Estimates for ideal, clean interfaces

surrogate r2SCAN+rVV10 run on cubic Co2FeSi(111)/cubic gallium arsenide (110) interface (remark: this method failed a lab check: work of separation) finished: work of separation = 2.56 J/m²